Estimated by a model fitted to DFT

When iron diffusing interstitially in rhombohedral TaLiO3 (neutral charge state) is calculated with ML-predicted r2SCAN meta-GGA, the migration barrier is 0.85 eV.

When N on O's site next to Sn on Hf's site in HfO2 (space group Pca21) is calculated with ML-predicted HSE06 hybrid DFT (remark: shallow levels aren't counted), the triple donor level (+3/+2) above Ev is 1.73 eV.

When the N(i)-H(i) complex in zircon-type HfSiO4 is calculated with surrogate HSE06 hybrid DFT (remark: shallow levels aren't counted), the triple donor level (+3/+2) above Ev is 1.1 eV.

We ran ML-HSE06 hybrid DFT on the Fe(i)-S(Si) complex in diamond cubic Si and found that its complex binding energy (energy cost of separating the pair) for S(Si)[0] + Fe(i)[0] ⇌ (S(Si)-Fe(i))[0] is 0.96 eV.

We ran ML-predicted r2SCAN meta-GGA on V(Ga)-mediated Ti(Ga) diffusion in zinc-blende GaSb (2- charge state) and found that its migration barrier is 1.81 eV.

We ran surrogate HSE06 hybrid DFT on gold diffusing interstitially in wurtzite BeO (neutral charge state) and found that its migration barrier is 0.86 eV.

We ran ML-predicted HSE06 hybrid DFT on the Cl(C)-Be(Si) complex in 3C-SiC (space group F-43m) and found that its complex binding energy (energy cost of separating the pair) for Be(Si)[−2] + Cl(C)[+3] ⇌ (Be(Si)-Cl(C))[+1] is 4.41 eV.

We ran ML-predicted HSE06 hybrid DFT on the K(In)-Ga(In) complex in zinc-blende InP (space group F-43m) and found that its complex binding energy (energy cost of separating the pair) for EF at the CBM is 0.17 eV.

We ran ML-predicted HSE06 hybrid DFT on the S(Te)-As(Te) complex in zinc-blende CdTe (space group F-43m) and found that its complex binding energy (energy cost of separating the pair) for As(Te)[+1] + S(Te)[0] ⇌ (As(Te)-S(Te))[+1] is 0.22 eV.

We ran estimated HSE06 hybrid DFT on selenium diffusing interstitially in rock-salt MgO (neutral charge state) and found that its migration barrier is 1.23 eV.

We ran ML-HSE06 hybrid DFT on the Li(Al)-C(O) complex in θ-Al2O3 (space group C2/m) (remark: shallow levels aren't counted) and found that its transition level (+2/0) above Ev is 2.62 eV.

We ran surrogate HSE06 hybrid DFT on Ca on B's site next to Sn on B's site in h-BN (space group P63/mmc) (remark: shallow levels aren't counted) and found that its donor level (+1/0) above Ev is 1.59 eV.